Machine-learning estimates, not calculations

| crystal | space group | case | functional | binding energy (attraction positive) for Ge_Ga(+1) + Hf_Ga(+1) + 2 e⁻ → Ge_Ga–Hf_Ga(0) [eV] |
|---|---|---|---|---|
| wurtzite GaN | P63mc | Hf in place of one Ga atom beside Ge substituting for Ga | ML-predicted HSE06 | -0.43 |